# Properties predicted by machine learning for real and hypothetical materials

We ran ML-r²SCAN shifted to the HSE06 gap on SrSm2ZnO5 in Pnma and found that its long-wavelength Δn is 0.022.